Neural-network predictions (not calculations):

Q: What does ML-DFT (r2SCAN) give for InAlSeTe2 (No. 36)?
A: The electron effective mass is 0.30 m_0.

Q: What does ML-r²SCAN+rVV10 give for Zr(HPO3)2 (P-1)?
A: The electron effective mass is 2.59 m_0.

Q: What does ML-DFT (r2SCAN) give for a Cd3Zr electrode on Al2O3 (remark: a learned potential made the glass; this method failed a lab check)?
A: The effective metal work function is 3.73 eV.

Task: estimate the ML-hybrid DFT (HSE06) result for the S vacancy in Fe2O2S (No. 194) (remark: further charges may be stable).
Answer: (0/1+) defect level above the top of the valence band 1.24 eV

Task: estimate the ML-r²SCAN+rVV10 result for C6H20As2S6 (No. 13).
Answer: estimated Eg 2.84 eV

Q: What does ML-hybrid DFT (HSE06) give for Na2MgO4 (No. 72)?
A: The ε∞ is 2.37.

Task: estimate the ML-hybrid DFT (HSE06) result for the SrBi2B4O10 (01-1) surface (No. 2) (from the bulk band edges).
Answer: E_vac − E_VBM 6.83 eV

Q: What does ML-r²SCAN with HSE06 band edges give for the V3Pt/diamond(110) contact (remark: this method failed a lab check)?
A: The n-type Schottky barrier height is 4.19 eV.

Q: What does ML-hybrid DFT (HSE06) give for Cu4OI2 (No. 1)?
A: The estimated Eg is 1.45 eV.

Task: estimate the ML-DFT (r2SCAN) result for the neutral N vacancy in Ba3ScN3 (No. 12) (under nitrogen-rich conditions).
Answer: ΔEf 2.48 eV

Task: estimate the ML-r²SCAN+rVV10 result for Si30H22Mo4O8 (No. 2).
Answer: electron effective mass 1.81 m_0

Task: estimate the ML-r²SCAN+rVV10 result for the Sr14Sn3Ge7S33 (011) surface (No. 14).
Answer: surface energy per unit area 0.59 J/m²

Task: estimate the ML-r²SCAN+rVV10 result for the I6Cl6 (011) surface (No. 14).
Answer: surface energy per unit area 0.16 J/m²

Q: What does ML-DFT (r2SCAN) give for ZrErSn4 (No. 191)?
A: The rigidity modulus is 37.9 GPa.

Task: estimate the ML-DFT (r2SCAN) result for a crystalline Mo3Sc electrode on ZrO2 (remark: a learned potential made the glass; this method failed a lab check).
Answer: effective metal work function 3.66 eV

Q: What does ML-r²SCAN+rVV10 with HSE06 band edges give for the Ge vacancy in Ca6Sb2GeP (No. 14) (remark: further charges may be stable)?
A: The (0/1+) defect level above the top of the valence band is 0.83 eV.

Task: estimate the ML-DFT (r2SCAN) result for Rh5AgGa4 (No. 123).
Answer: compression modulus 199 GPa

Q: What does ML-hybrid DFT (HSE06) give for Gd4Ga4W3MoO24 (No. 1)?
A: The estimated Eg is 3.84 eV.

Q: What does an ML model of a learned potential give for a-S89Sb11?
A: The dens. is 2.53 g/cc.

Q: What does ML-r²SCAN+rVV10 give for Ca3Sr2I12 (No. 12)?
A: The compression modulus is 12.9 GPa.

Q: What does ML-DFT (r2SCAN) give for the (001) surface of CaCoSi (P4/nmm)?
A: The surface energy per unit area is 0.46 J/m².

Q: What does ML-DFT (r2SCAN) give for MnPo (No. 225)?
A: The compression modulus is 48.7 GPa.

Task: estimate the ML-DFT (r2SCAN) result for the Y2GaSi (001) surface (No. 38).
Answer: r2SCAN-calculated oxygen adsorption energy ΔE_O -1.96 eV

Task: estimate the ML-r²SCAN with HSE06 band edges result for InBi on c-BN(110) (remark: this method failed a lab check).
Answer: n-type Schottky barrier height 2.26 eV